Estimated by a model fitted to DFT

When F migration by the vacancy mechanism in NiSi2 (Fm-3m) (fluorite-type, on Ni's site, paired with a vacancy of Ni) is calculated with ML-r²SCAN, the migration barrier is 2.65 eV.
When Y on Hf's site next to a vacancy of Hf in monoclinic HfO2 (P21/c) is calculated with estimated HSE, the binding energy (positive if they attract) (between neutral defects) is 0.96 eV.